Approximate values from a learned model (not calculations):

With ML-r2SCAN meta-GGA, we obtain for Mn2Co3Al in Cmmm a formation energy of -0.26 eV atom⁻¹. Calculations on PbTe3 in P-42_1m with ML-r2SCAN meta-GGA yield a formation energy of -0.16 eV atom⁻¹. Calculations on Ba3AlN3 in P21 with ML-HSEsol yield a formation energy of -0.74 eV atom⁻¹. Calculations on UBa2Rb3S6 in C2/m with ML-r²SCAN+rVV10 yield a formation energy of -1.92 eV atom⁻¹. Calculations on AgCuBa2 in Pmc2_1 with ML-r2SCAN meta-GGA yield a formation energy of -0.10 eV atom⁻¹. Calculations on AlBa in P6_3/mmc with ML-r²SCAN+rVV10 yield a formation energy of -0.26 eV atom⁻¹. Calculations on V7Ir in Fm-3m with ML-r2SCAN meta-GGA yield a formation energy of -0.28 eV atom⁻¹. Calculations on Rh6Pt5PdCo5U in Immm with ML-r²SCAN+rVV10 yield a formation energy of -0.16 eV atom⁻¹. With ML-r2SCAN meta-GGA, we obtain for Li2SrP2Se4O in C2 a formation energy of -1.24 eV atom⁻¹. Calculations on La2AlMoO6 in P21/c with ML-r²SCAN+U yield a formation energy of -3.33 eV atom⁻¹. With ML-r2SCAN meta-GGA, we obtain for Fe9In11Ho3K3 in P-4 a formation energy of -0.07 eV atom⁻¹. Calculations on SnRaF4 in P4/nmm with ML-r²SCAN+rVV10 yield a formation energy of -3.34 eV atom⁻¹. With ML-r2SCAN meta-GGA, we obtain for Cu2Si4P14Os3 in P-3 a formation energy of -0.33 eV atom⁻¹. Calculations on LaSbSe4 in Pc with ML-HSE06 hybrid DFT yield a formation energy of -1.08 eV atom⁻¹. Calculations on PdFe2InZr2 in Cmmm with ML-r2SCAN meta-GGA yield a formation energy of -0.30 eV atom⁻¹. With ML-r2SCAN meta-GGA, we obtain for PdNiZnMo in Pm a formation energy of -0.12 eV atom⁻¹.